Machine-learning estimates, not calculations

formula & functional & remark & work of separation [J/m²] \\
\hline
Mo3Te4(01-12) grown on MgI2(0001) & surrogate r²SCAN+rVV10 & this method failed a lab check: work of separation & 0.15 \\